Output of a DFT surrogate for possibly hypothetical materials (not simulated directly):

Within ML-r²SCAN and r²SCAN+rVV10, Ba7Sr5Zn3As10 in Cmc2_1, No. 36 is found to have an electronic permittivity of 8.8.